ML-r²SCAN predicts that ScZrB3 (Cmcm) has a formation energy per atom of -0.89 eV per atom. ML-r²SCAN+rVV10 gives Zn12Sn5Si7N24 (P1) a shear modulus of elasticity of 98 GPa. ML-r²SCAN gives TaPd3 on InAlAs2(001) an interfacial energy per unit area (γ_int) of 0.59 J/m2. ML-r²SCAN predicts that the (121) surface of SrCrO4 (Pnma) (from the bulk band edges) has an IP of 7.98 eV.